1. La2Rh3Mn5 in Ibam, Rh and Mn on each other's sites, charge: 0: ML-r2SCAN meta-GGA close anti-site pair energy 0.52 eV
2. NiRh7 in Fm-3m, Ni and Rh on each other's sites, charge: 0: ML-r2SCAN meta-GGA close anti-site pair energy -0.05 eV
3. Ir2Rh5B4 in Pbam, Ir and Rh on each other's sites, charge: 0: ML-r2SCAN meta-GGA close anti-site pair energy 0.17 eV
4. Pd-Au-In compound Pd₂Au₃In₃ in P6̄2m, Au–In exchange defect, charge: 0: ML-r2SCAN meta-GGA close anti-site pair energy 0.49 eV